Approximate values from a learned model for known or invented materials (not first-principles results):

## In(101) grown on LaSF(001)
ML-r2SCAN+rVV10 results
remark: this method failed a lab check
work of separation: 0.49 J/m²

## non-crystalline La16.3Nb8.3Zr6.2Hf3.8O65.3
ML-r2SCAN+rVV10 results
remark: a learned potential made the glass
Young's modulus: 94 GPa

## Zr2Ag on ZnSe(001)
ML-r²SCAN results
interface energy: -0.57 J/m²

## rhombohedral CrHfIrZr [R3m, No. 160]
ML-r²SCAN results
formation energy: -0.46 eV per atom

## monoclinic Ge3O8Zn2 [Cc, No. 9], Va_{Ge} defect
ML-HSE results
remark: further charges may be stable
transition level above valence band (0/-1): 1.96 eV

## Y2In on Ge(001)
ML-r2SCAN with HSE06 band edges results
remark: this method failed a lab check
electron barrier: 0.25 eV

## Ia-3 Dy2O3(110) on R-3m RbNdS2(10-11)
ML-r2SCAN+rVV10 with HSE06 band edges results
remark: 4f levels left out
valence offset (film less substrate): -1.09 eV

## largely disordered Tc3Sr/amorphous Al2O3 interface, with 7 O/nm² at the interface
ML-r²SCAN results
remark: a learned potential made the glass; this method failed a lab check
effective work function: 3.46 eV

## LaMg2NbN4 [Pmn21], (021) surface, from the bulk band edges
ML-HSE results
ionization energy: 3.78 eV

## amorphous As48Sb12Te40
an ML model of a learned potential results
density: 5.46 g/cm³

## tetragonal ordered Hf0.75Ti0.25O2 [I-42m, No. 121]
ML-HSE results
electronic permittivity: 4.66

## hexagonal OPt2Y(0001) slab [P6222, No. 180]
ML-r²SCAN results
work function: 4.79 eV

## GeSiTe3 [P1], Ag on Ge's site
ML-HSE results
remark: further charges may be stable
transition level above valence band (0/-1): 0.30 eV

## Lu2GeO5 [Cmc21]
ML-r²SCAN results
remark: without LO-TO splitting
highest zone-center phonon: 829 cm⁻¹

## tetragonal Br4Cl2Fr2Nb [I4/mmm, No. 139]
ML-r2SCAN+rVV10 results
electron effective mass: 3.0 electron masses

## rhombohedral FeNbNi2O6 [R3, No. 146]
ML-r2SCAN+U results
shear modulus: 80 GPa

## cubic BaN4Nb2 [Fd-3m, No. 227]
ML-r²SCAN results
predicted band gap: 1.16 eV

## BaYO3 [P21/c]
ML-r²SCAN results
hole mass: 4.3 m_e

## two-layer GeAsSe slab
ML-r2SCAN+rVV10 results
remark: this method failed a lab check
work of separation: 0.272 J/m²

## orthorhombic Ga6H8C3NO [P212121, No. 19]
ML-r2SCAN+rVV10 results
electron effective mass: 1.21 electron masses

## Ar(110) grown on ZrSiO4(100)
ML-r2SCAN+rVV10 results
remark: this method failed a lab check
work of separation: 0.21 J/m²

## Si(110) contacted by CuS2, with Sn segregated at the interface
ML-r2SCAN with HSE06 band edges results
remark: this method failed a lab check
electron barrier: 0.27 eV

## tetragonal Am3Nb9O24Sc2 [P4322, No. 95]
ML-GW (G₀W₀@r2SCAN) results
predicted band gap: 0.49 eV

## K(110)/MgO(110) interface
ML-r2SCAN+rVV10 with HSE06 band edges results
electron barrier: 2.41 eV

## a-SiO2/a-HfO2 heterostructure with a ternary oxide interlayer of 50 cation% Li and 50 cation% Ge
ML-r²SCAN results
remark: a learned potential made the glass; this method failed a lab check; the HfO2 is largely crystalline
threshold shift: -0.537 V

## Ca3Y/amorphous ZrO2 interface
ML-r²SCAN results
remark: a learned potential made the glass
unrelaxed work of separation: 3.87 J/m²

## a-SiO2/a-HfO2 heterostructure with a ternary oxide interlayer of 50 cation% B and 50 cation% Ti
ML-r²SCAN results
remark: a learned potential made the glass; this method failed a lab check; the HfO2 is largely crystalline
threshold shift: -0.112 V

## ScPtIF5 [Cm]
ML-r2SCAN+rVV10 results
shear modulus: 18.9 GPa

## tetragonal In5Pt15Sc18 [P4/m, No. 83]
ML-r²SCAN results
phonon-limited resistivity at 300 K: 48 μΩ cm

## monoclinic Ag2Ba2Ga [C2/m, No. 12]
ML-r²SCAN results
bulk modulus: 28.2 GPa

## trigonal BaCs3F9I6Sr2(10-10) slab [P31, No. 144]
ML-r2SCAN+rVV10 results
surface energy: 0.25 J/m²

## SrPd5(0001) grown on SrS(100)
ML-r2SCAN+rVV10 results
remark: this method failed a lab check
work of separation: 1.39 J/m²